compound	symmetry	functional	hole density-of-states effective mass [m_e]
orthorhombic Zr2Sc6Sn4O17 (zirconium scandium tin oxide)	Pccm	ML-r2SCAN+rVV10	1.89